Estimated by a model fitted to DFT

Q: What does ML-r2SCAN+rVV10 give for Ba(110) on a BaO-ended BaSnO₃(001) substrate (remark: this method failed a lab check: a work of adhesion's change between two substrates)?
A: The work of separation is 0.9 J/m².

Q: What does ML-r2SCAN+rVV10 give for Fd3̄m LuRh₂(100)/Fm3̄m CoSi₂(110)?
A: The work of separation is 3.7 J/m².

Q: What does ML-r2SCAN+rVV10 give for Pm3̄m TmMg(100)/P6₃/mmc V₂AlC(101̄0)?
A: The work of separation is 2.5 J/m².

Q: What does ML-r2SCAN+rVV10 give for Fd3̄m LuIr₂(111)/P3̄m1 MgBr₂(0001) (remark: this method failed a lab check: work of separation)?
A: The work of separation is 0.6 J/m².

Task: estimate the ML-r2SCAN+rVV10 result for R3̄m PdCoO₂(0001)/R3̄c GaF₃(0001) (remark: this method failed a lab check: work of separation).
Answer: work of separation 2.2 J/m²

Q: What does ML-r2SCAN+rVV10 give for Pnma Ir₂Si(010)/R3̄m NaLuS₂(101̄4) (remark: this method failed a lab check: work of separation)?
A: The work of separation is 1.2 J/m².

Q: What does ML-r2SCAN+rVV10 give for Fm3̄m Li₂O(111)/P6₃mc BeO(0001)B?
A: The work of separation is 2.1 J/m².

Task: estimate the ML-r2SCAN+rVV10 result for P6̄2m TaN(101̄1)/Fd3̄m YPt₂(110).
Answer: work of separation 2.9 J/m²

Q: What does ML-r2SCAN+rVV10 give for Fm-3m Rb2Se(110) on P2/c YTaO4(001)?
A: The work of separation is 0.7 J/m².

Q: What does ML-r2SCAN+rVV10 give for P-6m2 WC(10-10) on Pnma CaZrO3(010) (remark: this method failed a lab check: work of separation)?
A: The work of separation is 1.4 J/m².

Task: estimate the ML-r2SCAN+rVV10 result for Fm-3m Al(111) on R-3m Th3N4(0001) (remark: this method failed a lab check: work of separation).
Answer: work of separation 1.4 J/m²

Q: What does ML-r2SCAN+rVV10 give for R3̄m PtCoO₂(011̄2)/P2₁/c HfO₂(111̄) (remark: this method failed a lab check: work of separation)?
A: The work of separation is 1.4 J/m².

Task: estimate the ML-r2SCAN+rVV10 result for Fm3̄m InTe(111)/Cmcm NbB(001).
Answer: work of separation 1.7 J/m²

Task: estimate the ML-r2SCAN+rVV10 result for Pnma SrNbO₃(010)/P2₁/c ZnAs₂(100) (remark: this method failed a lab check: work of separation).
Answer: work of separation 1.1 J/m²

Task: estimate the ML-r2SCAN+rVV10 result for Pnma CoB(110)/Pm3̄m KMnF₃(100) (remark: this method failed a lab check: work of separation).
Answer: work of separation 1.3 J/m²

Q: What does ML-r2SCAN+rVV10 give for R3̄ La₄Ti₃O₁₂(101̄4)/I4̄ Cu₂ZnSnS₄(100)?
A: The work of separation is 1.2 J/m².

Task: estimate the ML-r2SCAN+rVV10 result for Al(001) on Si-ended CoSi(111) (FeSi structure) (remark: this method has passed no lab check, and failed one on pairs that react).
Answer: work of separation 3.1 J/m²

Task: estimate the ML-r2SCAN+rVV10 result for Fm-3m Ag(100) on Pm-3m Ca3SnO(110) (remark: this method failed a lab check: work of separation).
Answer: work of separation 1.2 J/m²

Q: What does ML-r2SCAN+rVV10 give for Cmcm LaRh(010)/I4̄ ZnIn₂Se₄(001) (remark: this method failed a lab check: work of separation)?
A: The work of separation is 1.9 J/m².

Task: estimate the ML-r2SCAN+rVV10 result for R3̄m PdCoO₂(0001)/C2/m Ni₃Sn₄(001).
Answer: work of separation 3.9 J/m²

Q: What does ML-r2SCAN+rVV10 give for Cmcm FeAl6(001) on P42/nmc HfO2(101) (remark: this method failed a lab check: work of separation)?
A: The work of separation is 1.5 J/m².

Q: What does ML-r2SCAN+rVV10 give for Fm-3m Pt(111) on R-3 ZnPdF6(0001) (remark: this method failed a lab check: work of separation)?
A: The work of separation is 1.6 J/m².

Q: What does ML-r2SCAN+rVV10 give for I-42m Cu2CdSiTe4(110) on Pm-3m BaSnO3(110)?
A: The work of separation is 0.8 J/m².

Q: What does ML-r2SCAN+rVV10 give for Pm3̄m Sc₃InN(110)/Fm3̄m Al(111)?
A: The work of separation is 1.9 J/m².